According to ML-r²SCAN, KBaRu2Ir2As4 (P-4m2) has a K0 of 69 GPa. At the ML-r²SCAN level, a neutral Co vacancy in GdCoGa2 (Cmcm) (Co-rich) shows an energy of formation of 0.60 eV.